Q: What does ML-r²SCAN+rVV10 give for Ba4PtS3 (I4/mmm, tetragonal)?
A: The Tr(κ_L)/3 of the isotopically pure material at 300 K (BTE, r2SCAN functional) is 4.1 W/m·K.

Q: What does ML-r²SCAN+rVV10 give for Si2Te4Se3S (P1, triclinic)?
A: The Tr(κ_L)/3 of the isotopically pure material at 300 K (BTE, r2SCAN functional) is 0.79 W/m·K.

Q: What does ML-DFT (r2SCAN) give for Pb2ZrTiO6 (Pm, monoclinic) (temperature: 300 K)?
A: The lattice thermal conductivity without isotope scattering is 1.51 W/m·K.

Q: What does ML-r²SCAN+rVV10 give for BiSbSe2S (C2/m, monoclinic) (temperature: 300 K)?
A: The lattice thermal conductivity without isotope scattering is 1.18 W/m·K.

Task: estimate the ML-DFT (r2SCAN) result for ordered Rb0.5Li0.5O (Pnma, orthorhombic) (temperature: 300).
Answer: Tr(κ_L)/3 of the isotopically pure material at 300 K (BTE, r2SCAN functional) 1.96 W/m·K

Q: What does ML-DFT (r2SCAN) give for CsZnSb (P21, monoclinic) (temperature: 300 K)?
A: The lattice thermal conductivity without isotope scattering is 0.88 W/m·K.

Q: What does ML-r²SCAN+rVV10 give for GaCrSiO5 (Pnnm) (temperature: 300)?
A: The Tr(κ_L)/3 of the isotopically pure material at 300 K (BTE, r2SCAN functional) is 12.4 W/m·K.

Task: estimate the ML-r²SCAN+U result for GeCr2O4 (Cm) (at 300 K).
Answer: lattice thermal conductivity without isotope scattering 12.0 W/m·K

Q: What does ML-DFT (r2SCAN) give for La4ScSe3N3 (Pnnm) (at 300 K)?
A: The lattice thermal conductivity without isotope scattering is 2.32 W/m·K.

Q: What does ML-DFT (r2SCAN) give for Sn4O2IBrF2 (Pmna) (at 300 K)?
A: The lattice thermal conductivity without isotope scattering is 0.90 W/m·K.

Task: estimate the ML-DFT (r2SCAN) result for RbDyS2 (P63/mmc, hexagonal).
Answer: Tr(κ_L)/3 of the isotopically pure material at 300 K (BTE, r2SCAN functional) 4.1 W/m·K

Task: estimate the ML-DFT (r2SCAN) result for AlSi4As (I-4m2) (at 300 K).
Answer: lattice thermal conductivity without isotope scattering 57 W/m·K

Task: estimate the ML-r²SCAN+rVV10 result for GaCl3 (C2/m, monoclinic) (temperature: 300 K).
Answer: lattice thermal conductivity without isotope scattering 1.72 W/m·K

Q: What does ML-DFT (r2SCAN) give for Ag5GdMo4O16 (I41/a, tetragonal) (temperature: 300 K)?
A: The lattice thermal conductivity without isotope scattering is 0.75 W/m·K.

Task: estimate the ML-DFT (r2SCAN) result for Rb2TiBi2 (Ibam, orthorhombic) (temperature: 300).
Answer: Tr(κ_L)/3 of the isotopically pure material at 300 K (BTE, r2SCAN functional) 0.82 W/m·K

Task: estimate the ML-DFT (r2SCAN) result for La3Bi5O12 (I-43m) (at 300 K).
Answer: lattice thermal conductivity without isotope scattering 1.82 W/m·K